Surrogate-model predictions for possibly hypothetical materials

[ML-r²SCAN] HfTaSi [P-3]: lowest plasma frequency = 2.15 eV
[ML-r²SCAN+U] BaYIn3Ni4O13 [I4mm]: lowest plasma frequency = 0.93 eV